## nickel oxide (100)/gallium fluoride (10$\bar{1}$4) heterojunction
ML-r2SCAN+rVV10 with HSE06 band edges results
valence offset (film less substrate): 4.76 eV

## barium tungstate (001)/magnesium selenide (100) heterojunction
ML-r2SCAN+rVV10 with HSE06 band edges results
valence offset (film less substrate): -3.51 eV